Wherever a method is named below, the value is a machine-learned estimate of what it would give, not a calculation or measurement. Some random noise has been added.

Applied to In (101) bonded to B-terminated Mo2B (001) with chlorine impurities at 5.4e14 cm⁻² in between (remark: not checked against measurements), ML-r²SCAN gives the relaxed interfacial work of separation as 0.7 J m⁻².
The ML-r²SCAN+rVV10 data give the separation energy per unit area (after relaxation, impurity kept on the side that minimizes the energy) for Ru (0001) on Ga-terminated Ti2GaC (0001) with 8.8 hydrogen atoms per square nanometre trapped beneath the film (remark: this method has passed no lab check, and failed one on pairs that react) as 3.2 J m⁻².
Evaluating the relaxed work of separation (cost per unit area of detaching the film, with the impurity on the more favourable face) for WSi2 (101) covered first with 3/4 ML of sulfur and then with Ga (010) (remark: this method has passed no lab check, and failed one on pairs that react) with ML-r²SCAN+rVV10 gives 0.9 J m⁻².
Note on Sn-terminated SrSnO3 (010) coated with Co (0001), with hydrogen at a dose of 1.0e15 cm^-2 at the boundary (remark: this method failed a lab check: a work of adhesion's change between two substrates): work of separation with ML-r²SCAN+rVV10 is 1.3 J m⁻².
With exchange and correlation described by ML-r²SCAN+rVV10, the work of separation (relaxed, with the impurity staying on whichever surface gives the lower energy) for TiN (001) bonded to NiGe (111) with 1/4 ML of boron in between (remark: this method has passed no lab check, and failed one on pairs that react) is about 1.8 J m⁻².
The ML-r²SCAN number for the work of separation (relaxed separated slabs minus the joined interface, per unit area, with the impurity on its preferred side) of Cu (001) in contact with rock salt-type TaN (110) across an interface containing boron at a dose of 1.2e15 cm^-2 (remark: not checked against measurements) is 3.09 J m⁻².
The ML-r²SCAN functional places the film-substrate work of separation (including relaxation, with the impurity remaining on the surface where it is more stable) for the W (110)/MoN (10-11) junction incorporating nitrogen at 0.92 monolayer coverage (remark: not checked against measurements) at 2.0 J m⁻².
Density functional theory with ML-r²SCAN+rVV10 puts the relaxed work of separation for the CuAu (101)/Hf-terminated HfB2 (0001) junction incorporating oxygen at 2/3 monolayer coverage (remark: this method has passed no lab check, and failed one on pairs that react) at 0.39 J m⁻².
